Estimated by a model fitted to DFT

Q: What does estimated r2SCAN+rVV10 give for the interface between Al(111) and HfSi(111) (FeB structure) (remark: this method has passed no lab check, and failed one on pairs that react)?
A: The work of separation is 2.25 J/m².

Task: estimate the estimated r2SCAN+rVV10 result for orthorhombic CaAg(001)/monoclinic Ni₃Sn₄(201̄).
Answer: work of separation 1.93 J/m²

Task: estimate the estimated r2SCAN+rVV10 result for rhombohedral NaInS₂(101̄1)/rhombohedral MgCN₂(112̄0).
Answer: work of separation 0.43 J/m²

Q: What does estimated r2SCAN+rVV10 give for tetragonal Mo₂N(100)/cubic LuMg(100)?
A: The work of separation is 3.04 J/m².

Task: estimate the estimated r2SCAN+rVV10 result for monoclinic Cu₂SiS₃(010)/tetragonal LaOF(100).
Answer: work of separation 0.63 J/m²

Q: What does estimated r2SCAN+rVV10 give for cubic Ag(111)/orthorhombic LaInO₃(110) (remark: this method failed a lab check: work of separation)?
A: The work of separation is 0.86 J/m².

Task: estimate the estimated r2SCAN+rVV10 result for P63/mmc Zr2InN(0001) on P4/mbm Nb3B2(111).
Answer: work of separation 4.39 J/m²

Q: What does estimated r2SCAN+rVV10 give for tetragonal NdOCl(001)/trigonal La₂O₃(0001)?
A: The work of separation is 0.42 J/m².

Task: estimate the estimated r2SCAN+rVV10 result for monoclinic NbAs₂(001)/cubic NdCd(111).
Answer: work of separation 3.3 J/m²

Q: What does estimated r2SCAN+rVV10 give for Fm-3m TaN(100) on I4/mcm TlSe(211) (remark: this method failed a lab check: work of separation)?
A: The work of separation is 1.48 J/m².

Task: estimate the estimated r2SCAN+rVV10 result for cubic TmIn₃(111)/orthorhombic Cu₂SnTe₃(101).
Answer: work of separation 1.04 J/m²

Task: estimate the estimated r2SCAN+rVV10 result for tetragonal V₃B₂(100)/cubic CoCr₂O₄(100) (remark: this method failed a lab check: work of separation).
Answer: work of separation 4.26 J/m²

Task: estimate the estimated r2SCAN+rVV10 result for rhombohedral MoB₂(101̄1)/cubic GaSb(110) (remark: this method failed a lab check: work of separation).
Answer: work of separation 2.27 J/m²

Task: estimate the estimated r2SCAN+rVV10 result for orthorhombic Ti₂Se(100)/cubic FeRh(110).
Answer: work of separation 3.18 J/m²

Task: estimate the estimated r2SCAN+rVV10 result for P4/nmm PrOI(001) on P213 RuSi(100).
Answer: work of separation 0.45 J/m²

Q: What does estimated r2SCAN+rVV10 give for cubic RhSi(110)/hexagonal Dy(101̄0)?
A: The work of separation is 3.37 J/m².